At the ML-r²SCAN level, BaGaInTe2 (space group P4/nmm) shows a modulus of elasticity in shear of 14.1 GPa.
At the ML-r²SCAN+rVV10 level, Cu2MgSnTe4 (space group Pmn2_1) shows a modulus of elasticity in shear of 18.8 GPa.
At the ML-PBEsol level, Sc10Mn2V6CrMo (space group P1) shows a modulus of elasticity in shear of 30.9 GPa.
At the ML-r²SCAN level, AgAuBa4N2 (space group Amm2) shows a modulus of elasticity in shear of 15.4 GPa.
According to ML-r²SCAN+rVV10, SrCa3C4S12 (space group R32) has a modulus of elasticity in shear of 9.4 GPa.
According to ML-r²SCAN, Co2MgMn3O6 (space group R-3m) has a modulus of elasticity in shear of 74 GPa.
At the ML-r²SCAN level, Hf18Ir15Mo8Y5 (space group P-3m1) shows a modulus of elasticity in shear of 86 GPa.
According to ML-r²SCAN, AuCa4Sb3 (space group P-31m) has a modulus of elasticity in shear of 21.9 GPa.
At the ML-r²SCAN+rVV10 level, BaCa2F8Sr (space group P2/c) shows a modulus of elasticity in shear of 28.6 GPa.
According to ML-PBEsol, In2LaRu (space group Cmcm) has a modulus of elasticity in shear of 28.4 GPa.
At the ML-r²SCAN+rVV10 level, Ag3Bi2La2PbRb2 (space group P6_3/m) shows a modulus of elasticity in shear of 16.1 GPa.
At the ML-r²SCAN level, MnSe2Ti6 (space group P-62m) shows a modulus of elasticity in shear of 68 GPa.
At the ML-r²SCAN level, Rh2AgSn2 (space group C2/m) shows a modulus of elasticity in shear of 43.2 GPa.
At the ML-r²SCAN level, RbHoP4O12 (space group C2/c) shows a modulus of elasticity in shear of 31.2 GPa.
According to ML-r²SCAN+rVV10, Cd2Mg7O10Zn (space group P1) has a modulus of elasticity in shear of 88 GPa.
According to ML-r²SCAN+rVV10, In5P3Te3 (space group P222_1) has a modulus of elasticity in shear of 22.3 GPa.